Crystal, Symmetry, System, Method, Remark, Result
Ag(111) on MoC(10−11) (tungsten carbide structure), -, -, ML-r2SCAN+rVV10, this method failed a lab check, interfacial cleavage energy 2.33 J/m2
HfNa2S3, #15, -, ML-r2SCANh, -, predicted energy gap 3.04 eV
amorphous Si48Ge38Te14, -, -, ML-r2SCAN+rVV10, a learned potential made the glass, dens. 4.27 g cm⁻³
Sc3NbTl2MoO13, Pbcn, -, ML-DFT-r2SCAN, -, high-frequency relative permittivity 5.77
Ba2CaTeO6, Fm-3m, Cl on O's site, ML-DD-RSH-CAM, further charges may be stable, (+/0) thermodynamic transition level above the valence band edge 5.13 eV
Hf16ScSn6N14, P63mc, -, ML-DFT-r2SCAN, -, predicted energy gap 0.00 eV
CoMo3Zr2, #194, -, "ML-r2SCAN, quasi-harmonic to first order", -, average linear CTE at 300 K (r2SCAN) 6.4 ppm/°C
Co2MnO4, #227, at 300 K, ML-r2SCAN+U, -, κ_L (isotopically pure) 48 W m-1 K-1
Cu(111) on MgO(001) (rock salt structure), -, -, ML-r2SCAN+rVV10 with HSE06 band edges, -, Schottky barrier Φ_n 3.74 eV
"amorphous SiAlWON (25.9 at.% Si, 8.8 at.% Al, 1.8 at.% W, 49.5 at.% O and 14 at.% N)", -, -, ML-r2SCAN with HSE06's shift, a learned potential made the glass; this method failed a lab check, predicted E_Tauc 5.03 eV
TiAl/GaN (10-10) contact, -, -, ML-DFT-r2SCAN, -, interface energy E_int -0.27 J/m2
"a-SiO2/(Ti,Na)O_x/a-HfO2 (Ti:Na = 75:25 in the interlayer)", -, -, ML-DFT-r2SCAN, a learned potential made the glass; this method failed a lab check; the HfO2 is largely crystalline, shift in threshold voltage -0.597 V